Estimates, from a fitted model

# ML-estimated enthalpy of formation [eV/atom]; ML-estimated melting temperature T_m [K]
MgH2Br2O is -1.49 600
Y2SeO5 (Aem2, no. 39) is -2.92 1700
Cu4IrS5 is -0.31 1200
BiS0.9Se0.1I is -0.40 810
P5O9 is -2.13 540
Zr0.66Sc0.34O1.9259 is -3.82 2600
LiTlSn2Se4 is -0.61 900
Ho(HS)3 is -0.97 790